Surrogate-model predictions

When the Si monovacancy next to Sn at a site normally held by Si in α-quartz SiO2 is calculated with ML-HSE06 (remark: shallow levels aren't counted), the -1/-2 level, VBM-referenced is 4.95 eV. We ran estimated HSE06 on one As atom in place of a host Si atom next to F occupying one Si site in diamond cubic Si (Fd-3m) (remark: shallow levels aren't counted) and found that its thermodynamic +1/0 level above the valence band is 0.46 eV. We ran ML-predicted HSE06 on a nearest-neighbor pair of Zr at an Al site and As replacing an O atom in α-Al2O3 (remark: shallow levels aren't counted) and found that its +1/0 level relative to the VBM is 2.96 eV. When In on Si's site next to interstitial F in 4H-SiC is calculated with ML-HSE06 (remark: shallow levels aren't counted), the 0/-2 ionization level above the VBM is 1.39 eV. When one Lu atom in place of a host Y atom with the O monovacancy as its nearest neighbour in C-type Y2O3 is calculated with estimated HSE06 (remark: shallow levels aren't counted), the ε(-1/-2) referenced to the valence band edge is 5.6 eV. When the nearest-neighbour configuration of one C atom in place of a host Hf atom and Ni on the Hf sublattice in monoclinic HfO2 (P21/c) is calculated with surrogate HSE06 (remark: shallow levels aren't counted), the ε(+1/0) − E_V is 0.9 eV. We ran ML-HSE06 on a single Cl atom replacing C with the B-on-C substitution as its nearest neighbour in cubic diamond (C) (remark: shallow levels aren't counted) and found that its position of the +1/0 level above the VBM is 3.35 eV. We ran estimated HSE06 on the first-neighbour pair formed by an interstitial Co atom and substitutional Ge on the Zr site in monoclinic ZrO2 (remark: shallow levels aren't counted) and found that its transition level above valence band (+3/+2) is 1.29 eV. We ran ML-HSE06 on the H_i defect as a nearest neighbour of a single Be interstitial in wurtzite AlN (P63mc) (remark: shallow levels aren't counted) and found that its ε(+1/-1) above the valence band maximum is 4.77 eV. We ran surrogate HSE06 on Mg on In's site next to Sr on Zn's site in InGaZnO4 (P2/m) (an ordered alloy) (remark: shallow levels aren't counted) and found that its ε(+1/0) referenced to the valence band edge is 0.36 eV. We ran ML-predicted HSE06 on C on the N site paired with a Zr atom occupying a Si site in beta-Si3N4 (remark: shallow levels aren't counted) and found that its -1/-2 level relative to the VBM is 5.24 eV. When one Hf atom in place of a host Ga atom adjacent to the Ni interstitial in hexagonal GaN is calculated with ML-HSE06 (remark: shallow levels aren't counted), the +3/+2 charge-state transition energy above the VBM is 0.21 eV. When a complex of silicon at a sulfur site and an extra, interstitial hydrogen atom in 2H-MoS2 (P63/mmc) is calculated with ML-estimated HSE06 (remark: shallow levels aren't counted), the thermodynamic 0/-1 level above the valence band is 0.49 eV. When Sn on Ga's site next to W on Ga's site in β-Ga2O3 is calculated with estimated HSE06 (remark: shallow levels aren't counted), the ε(+3/+2) − E_V is 2.05 eV. We ran ML-HSE06 on Mg substituting for In immediately neighbouring Lu at a site normally held by In in bixbyite In2O3 (Ia-3) (remark: shallow levels aren't counted) and found that its location of ε(+1/0) above the valence band edge is 0.45 eV.